orthorhombic Au5 Cs1 La6 Rh3 in Amm2
functional: ML-r2SCAN
intraband plasma frequency: 2.62 eV

InNiSbPt3 in Pmmm
functional: ML-r2SCAN
intraband plasma frequency: 4.05 eV